Machine-learning estimates, not calculations

Hf(0001) (P6₃/mmc)/HfRu(100) (Pm-3m) | ML-predicted r²SCAN+rVV10 | work of separation: 5.43 J/m²
Pb(111)/MgTiO₃(0001) (ilmenite type) interface | ML-predicted r²SCAN+rVV10 (remark: this method failed a lab check: a work of adhesion's change between two substrates) | work of separation: 0.54 J/m²